Surrogate-model predictions

Within estimated r2SCAN, Sb_i(+3) in TiO2 in I41/amd (anatase) is found to have a migration enthalpy of 1.44 eV. Within surrogate HSE06, Cu on B's site next to Ge on B's site in cubic BAs (remark: shallow levels aren't counted) is found to have a ε(+1/0) − E_V of 0.16 eV. Li on the Si site beside C replacing an O atom in α-quartz SiO2 was studied in estimated HSE06, where its binding energy (positive if they attract) (C_O(+2) + Li_Si(-1) → C_O–Li_Si(+1)) equals 8.79 eV. Within ML-predicted HSE06, interstitial Cr with an interstitial O atom as its nearest neighbour in silicon is found to have a binding energy associated with Cr_i(0) + O_i(0) → Cr_i–O_i(0) of 0.55 eV. Be_i carrying total charge +2 in ZnSe (zinc-blende) was studied in ML-estimated r2SCAN, where its migration barrier equals 0.64 eV. A single Be atom replacing Hf and substitutional La on the Hf site on neighbouring sites in monoclinic HfO2 was studied in surrogate HSE06 (remark: shallow levels aren't counted), where its ε(-1/-3) referenced to the valence band edge equals 2.08 eV. Within estimated HSE06, vacancy-assisted Zr on Cd sites (with V_Cd) in charge state -2 in CdTe in F-43m (zinc-blende) is found to have an energy barrier for diffusion (excluding formation) of 1.47 eV. Within ML-estimated HSE06, the F_O substitutional defect in the first coordination shell of As at a site normally held by O in β-Ga2O3 is found to have a binding energy associated with As_O(+3) + F_O(+1) → As_O–F_O(+4) of -0.73 eV.